formula, symmetry, functional, surface energy [J m⁻²]
Pt5Ag5In5Ca2Ba3(201) surface, P2/m, ML-DFT-r2SCAN, 0.7